* Ti3SnN2 in P63/mmc, neutral Ti vacancy, Ti-rich: ML-r2SCAN E<sub>form</sub> 1.93 eV
* strontium calcium rhodium oxide Sr<sub>3</sub>CaRhO<sub>6</sub> in #167, neutral vacancy on the oxygen sublattice, oxygen chemical potential at its upper limit: ML-r2SCAN E<sub>form</sub> 3.65 eV
* hafnium titanium nitride HfTi<sub>4</sub>N<sub>5</sub> in #87, neutral vacancy on the nitrogen sublattice, nitrogen chemical potential at its upper limit: ML-r2SCANh E<sub>form</sub> 3.21 eV
* gallium actinium selenide GaAcSe<sub>3</sub> in #152, neutral vacancy on the selenium sublattice, selenium chemical potential at its upper limit: ML-HSE06 E<sub>form</sub> 2.41 eV